Machine-learning estimates, not calculations

When Pnma Ir3Si4(100) on P21/m Pt6Si5(001) is calculated with ML-r2SCAN+rVV10, the work of separation W_sep is 3.09 J/m2. We ran ML-r2SCAN+rVV10 on HfH2(101) [I4/mmm] deposited on TbZn(110) [Pm-3m] and found that its work of separation W_sep is 2.21 J/m2. We ran ML-r2SCAN+rVV10 on Co(0001) on Bi2O3(−101) (bismite structure) (remark: this method failed a lab check: a work of adhesion's change between two substrates) and found that its work of separation W_sep is 1.16 J/m2. We ran ML-r2SCAN+rVV10 on SnF3(100) [Fm-3m] deposited on LuNiSb(100) [F-43m] and found that its work of separation W_sep is 1.01 J/m2. When Ag2MoO4(111) [Fd-3m] deposited on ZrO2(101) [P42/nmc] is calculated with ML-r2SCAN+rVV10, the work of separation W_sep is 1.24 J/m2. We ran ML-r2SCAN+rVV10 on BaNbO3(100) [Pm-3m] deposited on Cu3Al(001) [Pmmn] and found that its work of separation W_sep is 1.77 J/m2. When TiIr3(111) [Pm-3m] deposited on Fe(111) [Im-3m] is calculated with ML-r2SCAN+rVV10, the work of separation W_sep is 4.2 J/m2. When Re(10-10) [P63/mmc] deposited on Rb2ZnCl4(011) [Pnma] is calculated with ML-r2SCAN+rVV10 (remark: this method failed a lab check: work of separation), the work of separation W_sep is 0.56 J/m2. We ran ML-r2SCAN+rVV10 on P42/mnm Ti2N(110) on P4132 Mo3Al2C(100) and found that its work of separation W_sep is 4.83 J/m2. When the TiAl(101)/rock salt-type KBr(110) interface is calculated with ML-r2SCAN+rVV10 (remark: this method failed a lab check: a work of adhesion's change between two substrates), the work of separation W_sep is 0.43 J/m2. When Pbcn V2C(010) on C2/c SrSiO3(11-1) is calculated with ML-r2SCAN+rVV10 (remark: this method failed a lab check: work of separation), the work of separation W_sep is 1.16 J/m2. When LaCu2(10-10) [P6/mmm] deposited on BaCu2Se2(001) [Pnma] is calculated with ML-r2SCAN+rVV10 (remark: this method failed a lab check: work of separation), the work of separation W_sep is 2.6 J/m2. When NiSb(10-10) [P63/mmc] deposited on ScSb(100) [Fm-3m] is calculated with ML-r2SCAN+rVV10, the work of separation W_sep is 0.67 J/m2. When ZrO2(110) [Fm-3m] deposited on NdAlO3(10-14) [R-3c] is calculated with ML-r2SCAN+rVV10, the work of separation W_sep is 2.15 J/m2. We ran ML-r2SCAN+rVV10 on YAg(110) [Pm-3m] deposited on MgTi2O5(001) [Cmcm] (remark: this method failed a lab check: work of separation) and found that its work of separation W_sep is 2.25 J/m2. We ran ML-r2SCAN+rVV10 on Pd(111) [Fm-3m] deposited on Rb2Te(111) [Fm-3m] (remark: this method failed a lab check: work of separation) and found that its work of separation W_sep is 1.01 J/m2. We ran ML-r2SCAN+rVV10 on TaSb2(20-1) [C2/m] deposited on NdSe2(100) [P21/c] (remark: this method failed a lab check: work of separation) and found that its work of separation W_sep is 0.61 J/m2. When RuO2(110) [P42/mnm] deposited on TlSbTe2(11-20) [R-3m] is calculated with ML-r2SCAN+rVV10 (remark: this method failed a lab check: work of separation), the work of separation W_sep is 0.88 J/m2. When R-3c LaAlO3(01-12) on I-42m Cu2ZnGeS4(001) is calculated with ML-r2SCAN+rVV10, the work of separation W_sep is 1.23 J/m2. We ran ML-r2SCAN+rVV10 on Pt2Ge3(100) [Pnma] deposited on Nb2AlC(10-10) [P63/mmc] and found that its work of separation W_sep is 2.53 J/m2. When ZrAl3(001) [I4/mmm] deposited on YCo5(11-21) [P6/mmm] is calculated with ML-r2SCAN+rVV10, the work of separation W_sep is 4.08 J/m2. When Hf(0001) on TiSi-ended Ti5Si3(10−11) (Mn5Si3 structure) is calculated with ML-r2SCAN+rVV10 (remark: this method has passed no lab check, and failed one on pairs that react), the work of separation W_sep is 3.55 J/m2. When TiH2(112) [I4/mmm] deposited on AlSb(110) [F-43m] is calculated with ML-r2SCAN+rVV10 (remark: this method failed a lab check: work of separation), the work of separation W_sep is 1.27 J/m2. When Fm-3m ThP(100) on Fm-3m Rb2Se(110) is calculated with ML-r2SCAN+rVV10 (remark: this method failed a lab check: work of separation), the work of separation W_sep is 0.57 J/m2.